KNaHfCl6 [P-31c] / ML-r²SCAN+rVV10 / effective mass of electrons 12.3 m_e
CoTi2O4 [I41/a] / ML-r²SCAN+U / effective mass of electrons 2.09 m_e
LaAsS4 [P21/c] / ML-r²SCAN+rVV10 / effective mass of electrons 1.15 m_e
B₂O₃NH₃ [#146] / ML-DFT-r2SCAN / effective mass of electrons 0.81 m_e
CsHg(BF₄)₃ [#8] / ML-DFT-r2SCAN / effective mass of electrons 1.43 m_e
Rb₃MnCl₇ [#127] / ML-r²SCAN+U+rVV10 / effective mass of electrons 4.9 m_e
Mg₄Si₃Se₅S₅ [#107] / ML-r²SCAN+rVV10 / effective mass of electrons 0.60 m_e
CsRb₃Se₂ [#26] / ML-r²SCAN+rVV10 / effective mass of electrons 0.30 m_e
Cd3Al2F12 [R3c] / ML-r²SCAN+rVV10 / effective mass of electrons 0.54 m_e
CsCdGaH₆ [#216] / ML-DFT-r2SCAN / effective mass of electrons 0.44 m_e
K₃Bi₂GaTe₆ [#143] / ML-r²SCAN+rVV10 / effective mass of electrons 0.37 m_e
BaBiMgF₇ [#14] / ML-DFT-r2SCAN / effective mass of electrons 2.72 m_e
Cs₄Y₄V₂GeSe₂S₁₁ [#1] / ML-r²SCAN+rVV10 / effective mass of electrons 9.1 m_e
Be8BCl3F16 [P2] / ML-DFT-r2SCAN / effective mass of electrons 0.74 m_e
BaTcH₉ [#194] / ML-DFT-r2SCAN / effective mass of electrons 1.24 m_e
Ba₆Sr₃Al₂Cl₂O₁₃ [#146] / ML-DFT-r2SCAN / effective mass of electrons 1.30 m_e
Rb₂CaBr₄ [#139] / ML-r²SCAN+rVV10 / effective mass of electrons 0.39 m_e
CuCd₅O₆ [#12] / ML-HSE06 + spin-orbit coupling / effective mass of electrons 0.31 m_e
SnGaF₄ [#36] / ML-r²SCAN+U / effective mass of electrons 1.12 m_e
C₁₁H₉MoI₂O₂ [#2] / ML-r²SCAN+rVV10 / effective mass of electrons 7.2 m_e
Ti₂Si₃GeN₈ [#3] / ML-r²SCAN+rVV10 / effective mass of electrons 1.40 m_e
KLi3Se2 [C2/m] / ML-DFT-r2SCAN / effective mass of electrons 0.34 m_e
MgRuF₆ [#10] / ML-DFT-r2SCAN / effective mass of electrons 27.6 m_e
InPO4 [P21/c] / ML-r²SCAN+rVV10 / effective mass of electrons 0.43 m_e
Na₄MgWO₆ [#43] / ML-r²SCAN+rVV10 / effective mass of electrons 2.9 m_e
CdBe₂Te₃ [#43] / ML-r²SCAN+rVV10 / effective mass of electrons 0.43 m_e
NaCd₂GaSe₄ [#8] / ML-r²SCAN+rVV10 / effective mass of electrons 0.151 m_e
NaCuRhF₆ [#102] / ML-DFT-r2SCAN / effective mass of electrons 13.0 m_e
AgIrS₂ [#11] / ML-DFT-r2SCAN / effective mass of electrons 0.36 m_e
CsPbSbCl₆ [#149] / ML-r²SCAN+rVV10 / effective mass of electrons 1.20 m_e
Sr₉H₂₈C₉O₄ [#4] / ML-r²SCAN+rVV10, without spin-orbit coupling, over all directions / effective mass of electrons 1.10 m_e
K₄Er(Tl₃O₉)₂Cl·3H₂O [#176] / ML-DFT-r2SCAN / effective mass of electrons 0.48 m_e